interface of Si with Si1−xGex (x = 0.90625), pseudomorphic on Si0.75Ge0.25(110) / ML-HSE06+SOC (remark: this method failed a lab check) / electron barrier from the first layer into the second 0.3 eV
Si0.46875Ge0.53125/Ge0.9375Sn0.0625 on GaAs(110) / ML-HSE06+SOC (remark: this method failed a lab check) / electron barrier from the first layer into the second 0.0 eV
interface of ZnSe with AlxGa1−xAs (x = 0.3125), pseudomorphic on Ge(110) / ML-HSE06+SOC (remark: this method failed a lab check) / electron barrier from the first layer into the second 0.2 eV
Al0.5Ga0.5As/AlAs on Al0.5Ga0.5P(001) / ML-HSE06+SOC (remark: this method failed a lab check) / electron barrier from the first layer into the second -0.3 eV
interface of In0.1875Al0.8125As0.875Sb0.125 with In0.25Al0.6875Ga0.0625As, pseudomorphic on In0.4375Ga0.5625As(001) / ML-HSE06+SOC (remark: this method failed a lab check) / electron barrier from the first layer into the second 0.0 eV
Al0.875Ga0.125As0.0625Sb0.9375/In0.5Al0.5As0.5Sb0.5 on InP(001) / ML-HSE06+SOC (remark: this method failed a lab check) / electron barrier from the first layer into the second -0.1 eV
GaAs/In0.25Al0.6875Ga0.0625As on GaAs(110) / ML-HSE06+SOC (remark: this method failed a lab check) / electron barrier from the first layer into the second 0.1 eV
interface of Sn1−xGax (x = 0.6875) with C, pseudomorphic on Si(110) / ML-HSE06+SOC (remark: this method failed a lab check) / electron barrier from the first layer into the second 0.8 eV
interface of InxAl1−xP (x = 0.375) with GaP, pseudomorphic on Si0.25Ge0.75(110) / ML-HSE06+SOC (remark: this method failed a lab check) / electron barrier from the first layer into the second 0.1 eV
interface of ZnxCd1−xSe (x = 0.375) with AlxGa1−xAs (x = 0.25), pseudomorphic on In0.1875Al0.8125As0.8125Sb0.1875(001) / ML-HSE06+SOC (remark: this method failed a lab check) / electron barrier from the first layer into the second 0.4 eV
interface of In0.1875Al0.5Ga0.3125As with InxGa1−xAs (x = 0.1875), pseudomorphic on GaAs(001) / ML-HSE06+SOC (remark: this method failed a lab check) / electron barrier from the first layer into the second -0.5 eV
InAs0.75P0.25/Al0.8125Ga0.1875As on AlSb(001) / ML-HSE06+SOC (remark: this method failed a lab check) / electron barrier from the first layer into the second 0.7 eV
interface of Al0.9375Ga0.0625As0.75Sb0.25 with Hg0.6875Mg0.3125S0.375Se0.625, pseudomorphic on AlAs0.0625Sb0.9375(001) / ML-HSE06+SOC (remark: this method failed a lab check) / electron barrier from the first layer into the second -1.0 eV
interface of GaSb with In0.625Al0.125Ga0.25As, pseudomorphic on InAs(110) / ML-HSE06+SOC (remark: this method failed a lab check) / electron barrier from the first layer into the second -0.9 eV
Si0.125Ge0.875/Si0.65625Ge0.34375 on Si(001) / ML-HSE06+SOC (remark: this method failed a lab check) / electron barrier from the first layer into the second -0.2 eV
interface of Si1−xGex (x = 0.5625) with Si1−xGex (x = 0.5), pseudomorphic on Si0.5Ge0.5(001) / ML-HSE06+SOC (remark: this method failed a lab check) / electron barrier from the first layer into the second 0.0 eV